Surrogate-model predictions

| formula | functional | remark | W$_{sep}$ [J/m²] |
|---|---|---|---|
| Re(0001) on Al2SiO5(101) (andalusite structure) | ML-predicted r2SCAN+rVV10 | this method failed a lab check: a work of adhesion's change between two substrates | 1.05 |
| interface between Al(001) and berlinite-structured GaPO$_{4}$(01$\bar{1}$2) | ML-predicted r2SCAN+rVV10 | this method failed a lab check: a work of adhesion's change between two substrates | 1.17 |
| hexagonal Be(10$\bar{1}$1) grown on tetragonal CuGaSe$_{2}$(110) | ML-predicted r2SCAN+rVV10 | this method failed a lab check: work of separation | 1.13 |
| Pm-3m TmMg(110) on Fd-3m PrMg2(110) | ML-predicted r2SCAN+rVV10 | - | 1.87 |
| cubic InSb(110) grown on cubic CaTe(100) | ML-predicted r2SCAN+rVV10 | - | 0.39 |
| cubic LuPd(111) grown on cubic PaAs(100) | ML-predicted r2SCAN+rVV10 | - | 2.23 |
| cubic TbAs(100) grown on cubic SrTl(110) | ML-predicted r2SCAN+rVV10 | - | 1.17 |
| hexagonal HfB$_{2}$(0001) grown on orthorhombic TiSi(001) | ML-predicted r2SCAN+rVV10 | - | 3.86 |